Q: What does ML-r2SCAN with HSE06 band edges give for the interface between Ti$_{2}$Pd and AlGaAs$_{2}$(110) (remark: this method failed a lab check)?
A: The electron Schottky barrier is 0.7 eV.

Q: What does ML-r2SCAN+rVV10 give for ZrAl$_{3}$(001) on top of Nb$_{2}$AlC(0001) (remark: this method failed a lab check)?
A: The separation work is 4.4 J/m^2.

Q: What does ML-r²SCAN give for monoclinic YSc$_{2}$BiS$_{4}$ (P2/m)?
A: The electrical resistivity at 300 K is 44 μΩ-cm.

Task: estimate the ML-r²SCAN result for Cs2RbSn2F7 (C2/m) (remark: without LO-TO splitting).
Answer: ω$_{max}$(Γ) 487 cm-1